Surrogate-model predictions

ML-r2SCAN+rVV10 run on ScAlN2(110) [wurtzite (10-10)]/RbGeI3(110) finished: work of separation W_sep = 1.15 J/m²
ML-r2SCAN+rVV10 run on NbP(001)/CaIn2P2(0001) (remark: this method failed a lab check: work of separation) finished: work of separation W_sep = 2.67 J/m²
ML-r2SCAN+rVV10 run on hexagonal C(0001)/Ru(10-10) finished: work of separation W_sep = 0.82 J/m²
ML-r2SCAN+rVV10 run on R-3m Y2C(10-14) on Pnma HfSi(110) finished: work of separation W_sep = 2.08 J/m²
ML-r2SCAN+rVV10 run on Re(0001) on top of V-terminated V3Si(001) (A15 type) (remark: this method has passed no lab check, and failed one on pairs that react) finished: work of separation W_sep = 4.87 J/m²
ML-r2SCAN+rVV10 run on TaP(103)/CuAl2(211) finished: work of separation W_sep = 2.13 J/m²
ML-r2SCAN+rVV10 run on P4/nmm LaOF(100) on F-43m ZnSe(110) finished: work of separation W_sep = 1.18 J/m²
ML-r2SCAN+rVV10 run on P4/mmm CuAu(110) on R-3m Ge4As2Te7(0001) (remark: this method failed a lab check: work of separation) finished: work of separation W_sep = 1.17 J/m²
ML-r2SCAN+rVV10 run on NbIr3(110)/LiZn(111) finished: work of separation W_sep = 3.88 J/m²
ML-r2SCAN+rVV10 run on I4/m Ti4O5(100) on P63/mmc TaS2(0001) finished: work of separation W_sep = 1.95 J/m²
ML-r2SCAN+rVV10 run on NdGa2(10-11)/cubic CsPbBr3(110) (remark: this method failed a lab check: work of separation) finished: work of separation W_sep = 0.88 J/m²
ML-r2SCAN+rVV10 run on TaB(111)/YCrO3(001) (remark: this method failed a lab check: work of separation) finished: work of separation W_sep = 2.69 J/m²
ML-r2SCAN+rVV10 run on Sc5Si3(10-10)/CoAl(110) finished: work of separation W_sep = 3.68 J/m²
ML-r2SCAN+rVV10 run on SrZnF4(001)/AlP(100) finished: work of separation W_sep = 1.8 J/m²
ML-r2SCAN+rVV10 run on V3Sb(110)/AlGaAs2(112) [zincblende (110)] (remark: this method failed a lab check: work of separation) finished: work of separation W_sep = 3.51 J/m²
ML-r2SCAN+rVV10 run on CrN(100)/BiInO3(010) finished: work of separation W_sep = 1.57 J/m²